Output of a DFT surrogate (not simulated directly).

| Crystal | Symmetry | Theory | Solar absorptance at zero transmittance [%] |
|---|---|---|---|
| Hg2CrS4 | Fm-3m, cubic | ML-r²SCAN | 71.6 |
| Rh5CuZn6 | Cmmm, orthorhombic | ML-r²SCAN | 38.4 |
| Hf2MnAg | P4/mmm | ML-r²SCAN | 44.6 |
| MgAlRhSn | Pmmm, orthorhombic | ML-r²SCAN | 38.1 |
| Mg9ZrTi3Al3Zn8 | P3m1 | ML-r²SCAN | 36.8 |
| NdRu2B2 | P-3m1 | ML-r²SCAN | 48.9 |
| LaW2As5 | P21/c | ML-r²SCAN | 54.6 |
| Er9HfThAl2N2 | R3, rhombohedral | ML-r²SCAN | 44.5 |
| Sc4Cu7Hf6 | Im-3m | ML-r²SCAN | 41.3 |
| Mg4SbPd12 | R-3 | ML-r²SCAN | 36.6 |
| Ba2Pt3CuGa4 | R3m | ML-r²SCAN | 36.4 |
| La2Au2Al | Immm, orthorhombic | ML-r²SCAN | 36.9 |
| Ba9Sr3Sb3Ru4 | Cm | ML-r²SCAN | 59.4 |
| AuPdGa4 | P4/mcc, tetragonal | ML-r²SCAN | 24.4 |
| PaMg2Rh3 | Cmmm, orthorhombic | ML-r²SCAN | 44.4 |
| Ni2MnTe4 | Imma, orthorhombic | ML-r²SCAN | 43.8 |
| Zr3Pt2 | P4/mbm, tetragonal | ML-r²SCAN | 38.4 |
| ScPd2Ga | F-43m, cubic | ML-r²SCAN | 38.5 |
| ZnIr3Al2 | C2/m, monoclinic | ML-r²SCAN | 42.8 |
| La2AlGe2 | P4/mbm, tetragonal | ML-r²SCAN | 45.6 |
| Sn2Au2Zn15 | P21, monoclinic | ML-r²SCAN | 23.0 |
| Li2Pt5Al | Immm, orthorhombic | ML-r²SCAN | 34.5 |
| CaCuAl4As2 | R-3m, rhombohedral | ML-r²SCAN | 57.3 |
| MnHf3 | R-3m, rhombohedral | ML-r²SCAN | 42.3 |